Learned estimates of DFT results for materials that may not exist (not simulated directly).

With an ML model of the study of a defect (r2SCAN+rVV10, against HSE06's band edges), we obtain for an interstitial Pt atom in CdCu$_{2}$GeTe$_{3}$Se [Cm, no. 8] (remark: further charges may be stable) a defect's formation energy in mid-gap, under the growth that favours it of 2.14 eV.
With ML-r2SCAN+rVV10 with HSE06 band edges, we obtain for C49 ZrSi$_{2}$(010) on top of hexagonal AlN(10$\bar{1}$0) (remark: this method failed a lab check) an electron barrier of 2.35 eV.
Calculations on FeLi$_{2}$Cl$_{4}$ [I4/m, no. 87] with ML-r2SCAN+U yield a shear modulus of 10.1 GPa.
Calculations on a neutral vacancy on the Ca sublattice in CaSrGe [Pnma, no. 62] (at the Ca-rich extreme) with ML-r2SCAN yield a defect formation energy of 2.56 eV.
With ML-HSE06+SOC, we obtain for the GaAsSb (43.75% Sb)/InGaAs (37.5% In) interface, pseudomorphic on In$_{0.3125}$Al$_{0.6875}$P(001) (remark: this method failed a lab check) an electron barrier from the first layer into the second of -0.47 eV.
With ML-r2SCAN+U, we obtain for V$_{2}$Mn$_{2}$SrO$_{8}$ [I4$_{1}$/acd, no. 142] a mean electron mass of 13.0 m_e.
Calculations on hexagonal NbN(10$\bar{1}$0) with a tetragonal MgF$_{2}$(110) overlayer with ML-r2SCAN+rVV10 (remark: this method failed a lab check) yield a work of separation of 0.65 J/m².
With ML-r2SCAN, we obtain for Mo$_{3}$Ir/a-ZrO$_{2}$ (remark: a learned potential made the glass) a unrelaxed work of separation of 3.03 J/m².
Calculations on Zn$_{2}$Be$_{11}$Pt$_{13}$ [Cmmm, no. 65] with ML-PBEsol yield a shear modulus of 101 GPa.
With ML-r2SCAN+rVV10, we obtain for melt-quenched amorphous SiBO$_{x}$N$_{y}$ (Si:B = 61:39, O:N = 73:27) (remark: a learned potential made the glass) a formation energy of -2.24 eV/atom.
With ML-r2SCAN+rVV10 with HSE06 band edges, we obtain for orthorhombic CrB(010) on top of cubic BAs(111)B, coincidence cell 2 (remark: this method failed a lab check) an electron barrier of 1.33 eV.
With ML-r2SCAN+rVV10, we obtain for C$_{8}$H$_{12}$INO$_{6}$ [P$\bar{1}$, no. 2] a hole mass of 9.6 m_e.
Calculations on Bi4Cl2Ru [I4/m] with ML-HSE06 yield an electronic permittivity of 9.9.
With ML-r2SCAN, we obtain for CaSi$_{4}$C$_{4}$ [R$\bar{3}$m, no. 166] a predicted band gap of 0.88 eV.
With ML-r2SCAN, we obtain for amorphous Sb67Bi33 oxide (remark: a learned potential made the glass) a static dielectric constant of 20.1.
With ML-r2SCAN, we obtain for melt-quenched amorphous Al$_{0.75}$Bi$_{0.25}$O$_{1.5}$ (remark: a learned potential made the glass) a static dielectric constant of 12.6.
Calculations on WZn6S [P4/mmm] with ML-r2SCAN yield an energy of formation of 0.01 eV/atom.
With ML-r2SCAN, we obtain for melt-quenched amorphous Mg$_{0.46}$Si$_{0.4}$Al$_{0.14}$O$_{1.47}$ (remark: a learned potential made the glass) a formation energy of -2.95 eV/atom.
With ML-G0W0 with spin-orbit coupling, we obtain for SnCdAg$_{2}$Se$_{2}$S$_{2}$ [Pc, no. 7] a predicted band gap of 1.16 eV.
With ML-r2SCAN, we obtain for Ag$_{4}$Cu$_{2}$Cd [I4/mmm, no. 139] a plasma frequency of 7.26 eV.
With ML-GW (G0W0@r2SCAN), we obtain for PuNaO$_{4}$ [P2$_{1}$/c, no. 14] a predicted band gap of 3.29 eV.
With ML-r2SCAN+rVV10, we obtain for Y$_{2}$Si$_{2}$O$_{7}$(111) covered by Na(110) (remark: this method failed a lab check) a work of separation of 0.53 J/m².
Calculations on melt-quenched amorphous As$_{14}$Ge$_{29}$Sb$_{13}$Se$_{44}$ with ML-r2SCAN (remark: a learned potential made the glass) yield a static dielectric constant of 17.4.
With ML-r2SCAN+rVV10 with HSE06 band edges, we obtain for rhombohedral SnSb$_{2}$Te$_{4}$(0001) grown on orthorhombic AgCu$_{2}$PS$_{4}$(010) a valence offset (film less substrate) of 1.22 eV.